1. ScNi<sub>2</sub> on top of GaAs(001): ML-r2SCAN with HSE06 band edges (remark: this method failed a lab check) electron Schottky barrier 0.4 eV
2. NbCrN on top of 4H-SiC(000-1): ML-r2SCAN with HSE06 band edges (remark: this method failed a lab check) electron Schottky barrier 1.5 eV
3. Ta<sub>2</sub>AlC on top of F-terminated diamond(001): ML-r2SCAN with HSE06 band edges (remark: this method failed a lab check) electron Schottky barrier 1.0 eV
4. Pt7Cu on ZnTe(001): ML-r2SCAN with HSE06 band edges (remark: this method failed a lab check) electron Schottky barrier 1.4 eV
5. Mo5Si3 on Ge(001): ML-r2SCAN with HSE06 band edges (remark: this method failed a lab check) electron Schottky barrier 0.6 eV
6. Rh<sub>2</sub>Sn on top of AlGaN<sub>2</sub>(0001): ML-r2SCAN with HSE06 band edges (remark: this method failed a lab check) electron Schottky barrier 1.7 eV
7. ScRh on AlGaN2(10-10): ML-r2SCAN with HSE06 band edges (remark: this method failed a lab check) electron Schottky barrier 1.5 eV
8. PdGa5 on β-Ga2O3(100): ML-r2SCAN with HSE06 band edges (remark: this method failed a lab check) electron Schottky barrier 0.4 eV
9. Ti5Si3 on β-Ga2O3(100): ML-r2SCAN with HSE06 band edges (remark: this method failed a lab check) electron Schottky barrier 0.1 eV
10. V<sub>3</sub>Rh on top of 6H-SiC(0001): ML-r2SCAN with HSE06 band edges (remark: this method failed a lab check) electron Schottky barrier 0.9 eV
11. V<sub>2</sub>AlC on top of AlGaN<sub>2</sub>(0001): ML-r2SCAN with HSE06 band edges (remark: this method failed a lab check) electron Schottky barrier 1.4 eV
12. ErH₂/diamond(001) Schottky contact: ML-r2SCAN with HSE06 band edges (remark: this method failed a lab check; 4f levels left out) electron Schottky barrier 4.4 eV
13. TaNi<sub>2</sub> on top of CdSe(0001): ML-r2SCAN with HSE06 band edges (remark: this method failed a lab check) electron Schottky barrier -0.3 eV
14. YAu on β-Ga2O3(-201): ML-r2SCAN with HSE06 band edges (remark: this method failed a lab check) electron Schottky barrier -0.3 eV
15. MoB on top of Si(001), with Li segregation: ML-r2SCAN with HSE06 band edges (remark: this method failed a lab check) electron Schottky barrier 0.5 eV
16. TiAl<sub>2</sub> on top of N-terminated diamond(111): ML-r2SCAN with HSE06 band edges (remark: this method failed a lab check) electron Schottky barrier 1.7 eV
17. AuIn<sub>2</sub> on top of AlSb(110): ML-r2SCAN with HSE06 band edges (remark: this method failed a lab check) electron Schottky barrier 1.1 eV
18. ScCu on top of ZnTe(110): ML-r2SCAN with HSE06 band edges (remark: this method failed a lab check) electron Schottky barrier 0.7 eV
19. VIr on top of BAs(001): ML-r2SCAN with HSE06 band edges (remark: this method failed a lab check) electron Schottky barrier 1.2 eV
20. ScNi<sub>2</sub>Ga on top of Ge(110): ML-r2SCAN with HSE06 band edges (remark: this method failed a lab check) electron Schottky barrier 0.4 eV
21. PtAl<sub>2</sub> on top of GaAs(001): ML-r2SCAN with HSE06 band edges (remark: this method failed a lab check) electron Schottky barrier 0.7 eV
22. LaPd<sub>5</sub> on top of GaAs(001): ML-r2SCAN with HSE06 band edges (remark: this method failed a lab check) electron Schottky barrier 0.7 eV
23. LaGe on top of GaSb(001): ML-r2SCAN with HSE06 band edges (remark: this method failed a lab check) electron Schottky barrier 0.1 eV
24. CaSn<sub>3</sub> on top of 4H-SiC(000-1): ML-r2SCAN with HSE06 band edges (remark: this method failed a lab check) electron Schottky barrier 2.5 eV